Calculated results with some random noise added

diamond cubic Si (space group Fd-3m), Zn on Si's site next to interstitial Ni | approximate HSE06 (remark: at or just beyond a band edge in HSE06) | transition level ε(−/2−) measured from the VBM 1.14 eV
2H-tungsten(IV) selenide (space group P6_3/mmc), N substituting for Se complexed with N substituting for Se | approximate HSE06 (remark: N_Se–N_Se(-1) has its parts in two layers) | transition level ε(0/−) measured from the VBM 0.85 eV
monoclinic HfO2 (space group P21/c), Lu on Hf's site next to N on O's site | approximate HSE06 (remark: the host may rearrange around Lu_Hf–N_O(+2); the host may rearrange around Lu_Hf–N_O(+1)) | transition level ε(2+/+) measured from the VBM 1.7 eV
zinc-blende SiGe (space group F-43m), P on Ge's site next to a vacancy of Si, an ordered alloy | approximate HSE06 (remark: at or just beyond a band edge in HSE06) | transition level ε(2−/3−) measured from the VBM 1.03 eV
α-aluminium oxide, C substituting for O complexed with Ti substituting for Al | approximate HSE06 | transition level ε(+/0) measured from the VBM 3.23 eV
wurtzite AlN (space group P63mc), Ge on Al's site next to S on N's site | approximate HSE06 | transition level ε(0/−) measured from the VBM 5.82 eV
alpha-gallium(III) nitride, Ca substituting for Ga complexed with Li substituting for Ga | approximate HSE06 (remark: the host may rearrange around Ca_Ga–Li_Ga(+1); the host may rearrange around Ca_Ga–Li_Ga(0)) | transition level ε(+/0) measured from the VBM 0.27 eV
h-boron nitride, C substituting for B complexed with O substituting for N | approximate HSE06 | transition level ε(0/−) measured from the VBM 5.43 eV
alpha-quartz silicon dioxide (space group P3_221), Hf substituting for Si complexed with a Si vacancy | approximate HSE06 (remark: the host may rearrange around Hf_Si–v_Si(-1); Hf_Si–v_Si can rearrange into a lower defect) | transition level ε(0/−) measured from the VBM 2.71 eV
cubic Y2O3 (space group Ia-3), interstitial O next to interstitial O | approximate HSE06 (remark: O_i–O_i(-4) is lower with its parts further apart) | transition level ε(2−/4−) measured from the VBM 2.98 eV
hexagonal lanthanum(III) oxide (space group P-3m1), F substituting for O complexed with a La vacancy | approximate HSE06 (remark: F_O–v_La can rearrange into a lower defect) | transition level ε(2−/3−) measured from the VBM 5.65 eV
α-quartz GeO2 (space group P3121), F on O's site next to interstitial H | approximate HSE06 | transition level ε(2+/0) measured from the VBM 3.35 eV
beta-gallia (space group C2/m), Ca substituting for Ga complexed with In substituting for Ga | approximate HSE06 | transition level ε(+/0) measured from the VBM 0.72 eV
zinc-blende ZnSe (space group F-43m), Li substituting for Zn complexed with an interstitial H atom | approximate HSE06 | transition level ε(0/2−) measured from the VBM 2.5 eV
ordered Hf0.5Zr0.5O2 (space group Pc), La substituting for Hf complexed with N substituting for O, an ordered alloy | approximate HSE06 | transition level ε(0/2−) measured from the VBM 2.11 eV
C (space group Fd-3m), Sn on C's site next to a vacancy of C | approximate HSE06 | transition level ε(+/0) measured from the VBM 0.92 eV
rhombohedral lanthanum aluminum oxide, N substituting for O complexed with an interstitial H atom | approximate HSE06 (remark: the host may rearrange around N_O–H_i(+2)) | transition level ε(2+/0) measured from the VBM 0.26 eV
bixbyite indium sesquioxide (space group Ia-3), Mg substituting for In complexed with Ti substituting for In | approximate HSE06 (remark: the host may rearrange around Mg_In–Ti_In(+2)) | transition level ε(2+/+) measured from the VBM 0.09 eV
4H-carborundum, Al substituting for Si complexed with F substituting for C | approximate HSE06 | transition level ε(2+/0) measured from the VBM 1 eV
β-trisilicon tetranitride, Mg substituting for Si complexed with an interstitial H atom | approximate HSE06 | transition level ε(0/−) measured from the VBM 0.52 eV
molybdenite (molybdenum(IV) sulfide) (space group P6_3/mmc), Ta substituting for Mo complexed with a Mo vacancy | approximate HSE06 | transition level ε(−/2−) measured from the VBM 0.73 eV
hafnon (hafnium orthosilicate), Ti substituting for Hf complexed with an O vacancy | approximate HSE06 (remark: some electrons of Ti_Hf–v_O(-3) may be the host's own) | transition level ε(2−/3−) measured from the VBM 6.84 eV